{"compound": "Ba2LiAs2C2NO2", "space_group": "Cm", "method": "ML-r2SCAN meta-GGA", "effective mass (holes) [m_e]": 0.84}
{"compound": "ordered Cs1.5Rb0.5AuAs (1 0 -1) surface", "space_group": "Pm", "system": "from the bulk band edges", "method": "ML-r2SCAN meta-GGA", "ionisation energy [eV]": 1.83}
{"compound": "amorphous Ca43Mg31Ti26", "method": "ML-r2SCAN meta-GGA", "remark": "a learned potential made the glass", "formation energy [eV atom⁻¹]": 0.17}
{"compound": "Tc3C2As2", "space_group": "R-3m", "system": "(0001) surface", "method": "ML-r2SCAN meta-GGA", "WF [eV]": 5.22}
{"compound": "amorphous SiO2/HfO2 with an oxide layer of 50% Bi and 50% Pa", "method": "ML-r2SCAN meta-GGA", "remark": "a learned potential made the glass; this method failed a lab check; the HfO2 is largely crystalline", "Vth shift [V]": -0.413}
{"compound": "TiZn2SnP2Pd8", "space_group": "P4/mmm", "method": "ML-r2SCAN meta-GGA", "Drude plasma frequency [eV]": 3.79}
{"compound": "Rb3CuTeC2O3", "space_group": "P-1", "method": "ML-r2SCAN+rVV10", "effective mass (holes) [m_e]": 1.86}
{"compound": "amorphous Te57Ta43 oxide", "method": "ML-r2SCAN+rVV10", "remark": "a learned potential made the glass", "density [g/cm³]": 6.37}
{"compound": "HfIr3/H-terminated diamond(111) interface", "method": "ML-r2SCAN meta-GGA", "interface energy E_int [J/m²]": 1.31}
{"compound": "MoN/Si(100) interface, with segregated Ga", "method": "ML-r2SCAN with HSE06 band edges", "remark": "this method failed a lab check", "Schottky barrier to the conduction band [eV]": 0.55}
{"compound": "CuBSe2", "space_group": "Pna21", "system": "C on Se's site", "method": "ML-r2SCAN with HSE06 band edges", "remark": "further charges may be stable", "charge-state transition level (0/−1) referenced to the VBM [eV]": 0.24}
{"compound": "Zn4VS5", "space_group": "P1", "method": "ML-r2SCAN meta-GGA", "predicted electronic band gap [eV]": 0.63}
{"compound": "Cu3Re4O12 (1 0 0) surface", "space_group": "Im-3", "method": "ML-r2SCAN meta-GGA", "r²SCAN ΔE_ads(Cl) [eV]": -1.41}
{"compound": "K3Sm(PO4)2", "space_group": "P21/m", "method": "ML-r2SCAN meta-GGA", "shear modulus [GPa]": 31.4}
{"compound": "film of perovskite Ti3AlC(100) on hexagonal LaSeF(10-10)", "method": "ML-r2SCAN+rVV10 with HSE06 band edges", "remark": "this method failed a lab check", "Schottky barrier to the conduction band [eV]": 0.22}
{"compound": "amorphous Ga12Ge6Se82", "method": "ML-HSE06 hybrid DFT", "remark": "a learned potential made the glass", "predicted Eg (without band tails) [eV]": 1.98}